## In1 Nb1 S2 in P6_3/mmc
ML-r2SCAN results
elastic constant (C11): 141 GPa

## C5H4ClNO in Pna21
ML-r2SCAN+rVV10 shifted to the HSE06 gap results
onset of direct absorption at 1 per μm: 4.54 eV

## Cu1 In3 Sb2 Te2 in P-4m2, at T = 300 K
ML-r2SCAN+rVV10 results
median speed (heat carriers): 1.75 km/s

## Bi1 Cd1 Fe1 Mn1 O6 in Pc, at T = 300 K
ML-r2SCAN+U results
lattice thermal conductivity in 100 nm grains: 1.37 W/(m K)

## Ag2 Ca2 Ga3 Si1 Te8 in Pm
ML-r2SCAN+rVV10 results
wavelength (dip in reflectance): 570 nm

## In1 N4 P1 Zn2 in Pmn2_1
ML-r2SCAN+rVV10 shifted to the HSE06 gap results
estimated onset above band gap: 0.592 eV

## Ni3 O1 Se7 Te2 Ti4 in Cm
ML-r2SCAN results
net moment: 0.001 μB per atom

## Ag5 Au1 Sr2 in I4mm
ML-r2SCAN+rVV10 results
interband ε2 (1 eV): 25.1